compound  symmetry  system  functional  remark  result
BaGa(BO3)F2  P63/m  Si on B's site, in the growth that favours it most  ML-r2SCAN with HSE06 band edges  further charges may be stable  formation energy ΔEf with the Fermi level at the center of the bandgap 1.00 eV
RbErZnSe3  Cmcm, No. 63  fluorine on the selenium site (F_Se)  an ML model of the study of a defect (r2SCAN+rVV10, against HSE06's band edges)  further charges may be stable  E_form (mid-gap Fermi level, growth conditions favoring the defect) 1.26 eV